Output of a DFT surrogate for known or invented materials (not simulated directly)

Calculations on neutral V$_{\mathrm{Zn}}$ in Zn$_5$Pd$_5$Sb (R3m, rhombohedral) (μ_Zn at the Zn-rich limit) with ML-r²SCAN yield a formation energy of 0.9 eV. With ML-r²SCAN, we obtain for neutral V$_{\mathrm{S}}$ in BeHgS$_2$ (P$\bar{4}$m2, tetragonal) (μ_S at the S-rich limit) a formation energy of 1.4 eV. With ML-r²SCAN, we obtain for neutral V$_{\mathrm{Mo}}$ in In$_{18}$Mo$_2$Mg$_3$ (Fd$\bar{3}$m, cubic) (μ_Mo at the Mo-rich limit) a formation energy of 0.7 eV. With ML-r²SCAN+rVV10, we obtain for neutral V$_{\mathrm{Te}}$ in MnMgBaTe$_3$ (Cmcm, orthorhombic) (μ_Te at the Te-rich limit) a formation energy of 3.3 eV. With ML-r²SCAN, we obtain for neutral V$_{\mathrm{Ge}}$ in MnTiGe (P$\bar{6}$2m, hexagonal) (μ_Ge at the Ge-rich limit) a formation energy of 2.6 eV. Calculations on a neutral In vacancy in Y2BiInS6 (Ibca) (In-rich) with ML-r²SCAN+rVV10 yield a formation energy of 4.7 eV. Calculations on neutral V$_{\mathrm{Al}}$ in AlGe$_2$As (P222$_1$, orthorhombic) (μ_Al at the Al-rich limit) with ML-r²SCAN yield a formation energy of 3.2 eV. Calculations on neutral V$_{\mathrm{O}}$ in Ga$_3$YCaO$_7$ (Cmm2, orthorhombic) (μ_O at the O-rich limit) with ML-r²SCAN yield a formation energy of 4.1 eV.